Machine-learning estimates, not calculations

formula	theory	work of separation W_sep [J m-2]
LaRh(010) deposited on Co2B(101)	ML-predicted r²SCAN+rVV10	3.08